Surrogate-model predictions

According to ML-predicted HSE06, a complex of a La-on-Al substitution and an Al vacancy in theta-alumina has a binding energy for La_Al× + V_Al× → (La_Al-V_Al)× (positive if bound) of 1.45 eV.
At the surrogate r2SCAN level, interstitial Pt diffusion in α-quartz silica (q=+1) shows a migration barrier of 0.56 eV.
According to ML-HSE06, a complex of a S-on-O substitution and N at an interstitial site in α-quartz germanium dioxide in P3121, No. 152 has a binding energy for neutral pair from neutral constituents (positive if bound) of 0.85 eV.
At the estimated HSE06 level, a complex of O on a lattice site and Cl at an interstitial site in diamond-cubic germanium (remark: shallow levels aren't counted) shows a transition level ε(1+/0) measured from the VBM of 0.42 eV.